Calculated results with some random noise added

[approximate hybrid DFT (HSE06)] wurtzite AlN (P63mc), O on N's site next to S on N's site: binding energy (positive if they attract) (O_N(+1) + S_N(+1) → O_N–S_N(+2)) = -0.38 eV
[approximate hybrid DFT (HSE06)] cuprite (dicopper oxide), nearest-neighbor Hᵢ–Hᵢ pair: binding energy (positive if they attract) (H_i(0) + H_i(0) → H_i–H_i(0)) = 0.83 eV
[approximate hybrid DFT (HSE06)] rutile stannic oxide, nearest-neighbor Sb_{Sn}–Zn_{Sn} pair: binding energy (positive if they attract) (Sb_Sn(+1) + Zn_Sn(-2) → Sb_Sn–Zn_Sn(-1)) = 1.09 eV
[approximate hybrid DFT (HSE06)] bromellite (beryllia), nearest-neighbor B_{Be}–B_{Be} pair: binding energy (positive if they attract) (between neutral defects) = 2.95 eV
[approximate hybrid DFT (HSE06)] m-hafnium dioxide, nearest-neighbor Ba_{Hf}–Va_{O} pair: binding energy (positive if they attract) (Ba_Hf(-2) + v_O(+1) → Ba_Hf–v_O(-1)) = 2.08 eV
[approximate hybrid DFT (HSE06)] 4H-carborundum, nearest-neighbor Sc_{Si}–Va_{Si} pair (remark: Sc_Si–v_Si(-1) can rearrange into a lower defect; Sc_Si–v_Si can rearrange into a lower defect; v_Si can rearrange into a lower defect): binding energy (positive if they attract) (Sc_Si(-1) + v_Si(0) → Sc_Si–v_Si(-1)) = 0.94 eV
[approximate hybrid DFT (HSE06)] hexagonal lanthanum(III) oxide, nearest-neighbor Si_{La}–Si_{La} pair: binding energy (positive if they attract) (between neutral defects) = 1 eV
[approximate hybrid DFT (HSE06)] cubic gallium(III) arsenide, nearest-neighbor As_{Ga}–Cu_{Ga} pair: binding energy (positive if they attract) (As_Ga(+2) + Cu_Ga(-1) → As_Ga–Cu_Ga(+1)) = 1.01 eV
[approximate hybrid DFT (HSE06)] elemental silicon-I, nearest-neighbor Au_{Si}–Hᵢ pair: binding energy (positive if they attract) (Au_Si(-1) + H_i(+1) → Au_Si–H_i(0)) = 1.22 eV
[approximate hybrid DFT (HSE06)] zinc blende gallium(III) phosphide (F4̄3m), nearest-neighbor Te_{P}–Hᵢ pair: binding energy (positive if they attract) (Fermi level at the conduction band's bottom) = 1.07 eV
[approximate hybrid DFT (HSE06)] β-trisilicon tetranitride (P6₃/m), nearest-neighbor Mg_{Si}–Hᵢ pair: binding energy (positive if they attract) (Fermi level at the valence band's top) = 0.66 eV
[approximate hybrid DFT (HSE06)] zircon-type hafnium orthosilicate, nearest-neighbor Va_{O}–Va_{O} pair: binding energy (positive if they attract) (v_O(-2) + v_O(-2) → v_O–v_O(-4)) = -0.14 eV
[approximate hybrid DFT (HSE06)] HfZrO4 (Pc), Mg on Hf's site next to Mg on Hf's site, an ordered alloy (remark: the host may rearrange around Mg_Hf–Mg_Hf(0); the host may rearrange around Mg_Hf(0)): binding energy (positive if they attract) (between neutral defects) = 1.8 eV
[approximate hybrid DFT (HSE06)] α-quartz silicon dioxide (P3₂21), nearest-neighbor C_{O}–Hf_{Si} pair (remark: C_O–Hf_Si(+1) may not be converged; the host may rearrange around C_O–Hf_Si(+1)): binding energy (positive if they attract) (C_O(+1) + Hf_Si(0) → C_O–Hf_Si(+1)) = 0.52 eV
[approximate hybrid DFT (HSE06)] hexagonal gallium(III) nitride, nearest-neighbor C_{Ga}–O_{N} pair: binding energy (positive if they attract) (Fermi level at mid-gap) = 0.38 eV
[approximate hybrid DFT (HSE06)] bixbyite indium sesquioxide (Ia3̄), nearest-neighbor Zn_{In}–Va_{O} pair: binding energy (positive if they attract) (between neutral defects) = 3.24 eV
[approximate hybrid DFT (HSE06)] carbon (C) (Fd3̄m), nearest-neighbor N_{C}–Va_{C} pair: binding energy (positive if they attract) (N_C(0) + v_C(-1) → N_C–v_C(-1)) = 4.76 eV
[approximate hybrid DFT (HSE06)] m-zirconium oxide, nearest-neighbor Ta_{Zr}–Va_{Zr} pair (remark: the host may rearrange around Ta_Zr–v_Zr(+1); the host may rearrange around v_Zr(0); v_Zr can rearrange into a lower defect): binding energy (positive if they attract) (Fermi level at the host's own trapped hole's level) = -0.15 eV
[approximate hybrid DFT (HSE06)] 2H-tungsten(IV) selenide (P6₃/mmc), nearest-neighbor O_{Se}–P_{Se} pair: binding energy (positive if they attract) (O_Se(0) + P_Se(0) → O_Se–P_Se(0)) = -0.02 eV
[approximate hybrid DFT (HSE06)] zinc blende aluminium arsenide (F4̄3m), nearest-neighbor Va_{Al}–Va_{As} pair (remark: v_Al can rearrange into a lower defect): binding energy (positive if they attract) (Fermi level at mid-gap) = 2.46 eV
[approximate hybrid DFT (HSE06)] cubic yttrium(III) oxide, nearest-neighbor Al_{Y}–F_{O} pair: binding energy (positive if they attract) (Al_Y(+1) + F_O(+1) → Al_Y–F_O(+2)) = 0.48 eV
[approximate hybrid DFT (HSE06)] alpha-calcium difluoride, nearest-neighbor Va_{Ca}–Hᵢ pair (remark: the host may rearrange around v_Ca(0)): binding energy (positive if they attract) (between neutral defects) = 6.78 eV
[approximate hybrid DFT (HSE06)] argutite (germanium oxide), nearest-neighbor As_{Ge}–As_{Ge} pair: binding energy (positive if they attract) (Fermi level at the conduction band's bottom) = 0.34 eV
[approximate hybrid DFT (HSE06)] β-Ga2O3 (C2/m), F on O's site next to a vacancy of O: binding energy (positive if they attract) (F_O(+1) + v_O(0) → F_O–v_O(+1)) = 0.65 eV
[approximate hybrid DFT (HSE06)] cubic gallium(III) antimonide, nearest-neighbor Si_{Sb}–Te_{Sb} pair: binding energy (positive if they attract) (Fermi level at the conduction band's bottom) = 0.35 eV
[approximate hybrid DFT (HSE06)] B4 zinc(II) oxide, nearest-neighbor Na_{Zn}–Liᵢ pair (remark: a level of Na_Zn may be missing): binding energy (positive if they attract) (between neutral defects) = 2.98 eV
[approximate hybrid DFT (HSE06)] germanium-I, nearest-neighbor Ga_{Ge}–In_{Ge} pair: binding energy (positive if they attract) (Ga_Ge(-1) + In_Ge(-1) + h⁺ → Ga_Ge–In_Ge(-1)) = -0.24 eV
[approximate hybrid DFT (HSE06)] α-aluminium oxide (R3̄c), nearest-neighbor Zn_{Al}–Zn_{Al} pair: binding energy (positive if they attract) (Zn_Al(+1) + Zn_Al(+1) → Zn_Al–Zn_Al(+2)) = -0.37 eV
[approximate hybrid DFT (HSE06)] 2H-MoS2 (P63/mmc), C on S's site next to Re on Mo's site (remark: the donor level of Re_Mo is probably too deep): binding energy (positive if they attract) (between neutral defects) = 1.14 eV
[approximate hybrid DFT (HSE06)] sphalerite-type cadmium(II) telluride, nearest-neighbor In_{Cd}–Va_{Cd} pair: binding energy (positive if they attract) (between neutral defects) = 1.15 eV
[approximate hybrid DFT (HSE06)] zinc blende ZnSe (F4̄3m), nearest-neighbor Cl_{Se}–Va_{Zn} pair: binding energy (positive if they attract) (Fermi level at the conduction band's bottom) = 1.56 eV
[approximate hybrid DFT (HSE06)] indium gallium zinc oxide (InGaZnO₄) (P2/m), nearest-neighbor Ga_{Zn}–Sn_{In} pair, ordered alloy: binding energy (positive if they attract) (Fermi level at mid-gap) = -0.38 eV